Estimates from a network trained on simulations for possibly hypothetical materials (not calculations):

Compound; Method; Remark; Formation energy [eV/atom]
amorphous silicon scandium oxynitride (Sc/(Si+Sc) = 0.13, N/(N+O) = 0.19); ML-r²SCAN; a learned potential made the glass; -2.6
a-Ga0.27As0.14Se0.59; ML-r2SCAN+D3; a learned potential made the glass; -0.4
a-Si0.97Y0.03O1.99; ML-r²SCAN; a learned potential made the glass; -2.9
a-Ga0.06Si0.15Se0.79; ML-r2SCAN+D3; a learned potential made the glass; -0.2
amorphous Te31Si12As18Se39; ML-r2SCAN+D3; a learned potential made the glass; -0.1
a-Al0.56Si0.23Sc0.21O1.62; ML-r²SCAN; a learned potential made the glass; -3.2
amorphous silicon titanium oxynitride (Ti/(Si+Ti) = 0.4, N/(N+O) = 0.1); ML-r²SCAN; a learned potential made the glass; -2.7
amorphous aluminum tantalum silicon oxynitride (Ta/(Al+Ta+Si) = 0.3, Si/(Al+Ta+Si) = 0.26, N/(N+O) = 0.21); ML-r²SCAN; a learned potential made the glass; -2.6
a-Si0.54La0.37Sr0.09O1.72; ML-r²SCAN; a learned potential made the glass; -3.3
a-Mg0.47Al0.3Si0.23O1.38; ML-r²SCAN; a learned potential made the glass; -3.0
amorphous lanthanum silicon oxynitride (Si/(La+Si) = 0.31, N/(N+O) = 0.13); ML-r²SCAN; a learned potential made the glass; -3.2
a-Ge0.14Te0.86; ML-r2SCAN+D3; a learned potential made the glass; 0.1
a-La0.66Si0.34O1.67; ML-r²SCAN; a learned potential made the glass; -3.5
a-Ga0.68Se0.32; ML-r2SCAN+D3; a learned potential made the glass; -0.4
amorphous As24Si7Se69; ML-r2SCAN+D3; a learned potential made the glass; -0.1
amorphous silicon titanium yttrium oxynitride (Ti/(Si+Ti+Y) = 0.32, Y/(Si+Ti+Y) = 0.32, N/(N+O) = 0.17); ML-r²SCAN; a learned potential made the glass; -2.9
a-Si0.12Sb0.08Se0.8; ML-r2SCAN+D3; a learned potential made the glass; -0.1
amorphous germanium scandium oxynitride (Sc/(Ge+Sc) = 0.49, N/(N+O) = 0.4); ML-r²SCAN; a learned potential made the glass; -2.1
amorphous silicon titanium oxynitride (Ti/(Si+Ti) = 0.17, N/(N+O) = 0.18); ML-r²SCAN; a learned potential made the glass; -2.5
amorphous Y45Si37Al15Ti3 oxynitride with 16% N; ML-r²SCAN; a learned potential made the glass; -3.1
a-Si0.53La0.32Y0.15O1.77; ML-r²SCAN; a learned potential made the glass; -3.3
amorphous silicon aluminum oxynitride (Al/(Si+Al) = 0.46, N/(N+O) = 0.22); ML-r²SCAN; a learned potential made the glass; -2.5
amorphous silicon lanthanum scandium yttrium oxynitride (La/(Si+La+Sc+Y) = 0.23, Sc/(Si+La+Sc+Y) = 0.17, Y/(Si+La+Sc+Y) = 0.08, N/(N+O) = 0.14); ML-r²SCAN; a learned potential made the glass; -3.0
amorphous Rh51Ge38La11 oxide; ML-r²SCAN; a learned potential made the glass; -2.1